{"formula": "orthorhombic Sb2O5 (antimonic oxide)", "sg": "Pmmn, orthorhombic", "xc": "ML-r²SCAN shifted to the HSE06 gap", "birefringence at 589 nm": 0.095}
{"formula": "orthorhombic Nd5Co6Zn11", "sg": "Cmmm, orthorhombic", "xc": "ML-r²SCAN", "lowest plasma frequency [eV]": 1.43}